Approximate values from a learned model for real and hypothetical materials (not calculations):

| formula | symmetry | case | theory | remark | result |
|---|---|---|---|---|---|
| a-Ta0.54Si0.43La0.03O1.127N0.752 | - | - | ML-DFT (r2SCAN) | a learned potential made the glass | energy of formation (E_form) -2.10 eV per atom |
| (110) Cu2HoGe2 surface | No. 139 | - | ML-DFT (r2SCAN) | - | WF 4.04 eV |
| tantalum metal | No. 229 | Ga as a dilute alloying solute | ML-DFT (r2SCAN) | - | heat of solution with respect to the pure elemental solute -0.40 eV |
| a-B0.64Si0.36O0.788N0.595 | - | - | ML-DFT (r2SCAN) | a learned potential made the glass | static dielectric constant 4.57 |
| (100) CoSc2S4 surface | No. 36 | from the bulk band edges | ML-hybrid DFT (HSE06) | - | valence band maximum below the vacuum level 6.36 eV |
| Sn2PtPd2RuTi2 | No. 115 | - | ML-DFT (r2SCAN) | - | G 28.3 GPa |
| La2HfO4 | R-3m | - | ML-DFT (r2SCAN) | - | heat of formation -3.37 eV per atom |
| BaMnSnSe4 | Fdd2 | (103) surface | ML-r²SCAN+rVV10 | - | surface energy γ 0.50 J/m² |
| Sc6PdAl5 | Cmmm | (111) surface | ML-DFT (r2SCAN) | - | surface energy γ 1.49 J/m² |
| CrP2/4H-SiC (000-1) Schottky contact | - | - | ML-r²SCAN with HSE06 band edges | this method failed a lab check | n-type Schottky barrier 1.33 eV |
| Mn3PdO8·4H2O | No. 2 | neutral O monovacancy (V_O), O-rich | ML-r²SCAN+rVV10 | - | formation enthalpy 1.20 eV |
| Cs2TeCl6 | Fm-3m | - | ML-hybrid DFT (HSE06) | - | electronic part of the relative permittivity (ε_el) 3.24 |